Machine-learning estimates, not calculations

According to estimated r2SCAN, interstitial Br diffusion in Al2O3 [C2/m] (θ-phase, charge +3) has an energy barrier for diffusion (excluding formation) of 1.09 eV.

At the surrogate HSE06 level, W replacing a Hf atom paired with Zr at a Hf site in HfO2 [Pca21] shows a binding energy of the 0 complex of 0 eV.